# Machine-learning estimates for possibly hypothetical materials

ML-hybrid DFT (HSE06) run on Ba7CdAl32O56 [C2] finished: predicted energy gap = 5.5 eV